Calculated results with some random noise added

With approximate HSE, we obtain for the F–vacancy complex (F_i–V_Si) in diamond cubic elemental silicon (Fd-3m, cubic) a binding energy of the complex (V_Si⁰ + F_i⁻ ⇌ (V_Si–F_i)⁻, > 0 is attractive) of 2.57 eV.

Calculations on the Sn–Ba complex (Sn_Hf–Ba_Hf) in m-hafnium(IV) oxide with approximate HSE (remark: the host may rearrange around Ba_Hf–Sn_Hf(0); the host may rearrange around Ba_Hf(0)) yield a binding energy of the complex (neutral pair from neutral constituents, > 0 is attractive) of 0.52 eV.

Calculations on the Mg–Al complex (Mg_Zn–Al_Zn) in wurtzite zinc monoxide (P63mc, hexagonal) with approximate HSE yield a binding energy of the complex (neutral pair from neutral constituents, > 0 is attractive) of 0.1 eV.

With approximate HSE, we obtain for Li on Zn's site next to a vacancy of In in InGaZnO4 (P2/m) (an ordered alloy) (remark: the host may rearrange around Li_Zn–v_In(-1); Li_Zn–v_In can rearrange into a lower defect; the host may rearrange around v_In(0)) a binding energy of the complex (Li_Zn⁻ + V_In⁰ ⇌ (Li_Zn–V_In)⁻, > 0 is attractive) of 0.71 eV.

With approximate HSE, we obtain for the vacancy–F complex (V_O–F_O) in alpha-aluminum(III) oxide (R-3c, rhombohedral) a binding energy of the complex (F_O⁺ + V_O⁺ ⇌ (F_O–V_O)²⁺, > 0 is attractive) of -0.79 eV.

With approximate HSE, we obtain for the vacancy–N complex (V_O–N_O) in hafnium zirconate (Pc, monoclinic) (chemically ordered alloy) (remark: a level of N_O–v_O may be missing) a binding energy of the complex (N_O⁻ + V_O⁻ ⇌ (N_O–V_O)²⁻, > 0 is attractive) of -0.44 eV.

Calculations on the H–N complex (H_i–N_O) in alpha-quartz silicon(IV) oxide with approximate HSE yield a binding energy of the complex (N_O⁰ + H_i⁺ ⇌ (N_O–H_i)⁺, > 0 is attractive) of 0.8 eV.

With approximate HSE, we obtain for a defect pair of Si-site vanadium and C-site F in 4H-carborundum a binding energy of the complex (F_C⁺ + vanadium_Si⁺ ⇌ (F_C–vanadium_Si)²⁺, > 0 is attractive) of 1.49 eV.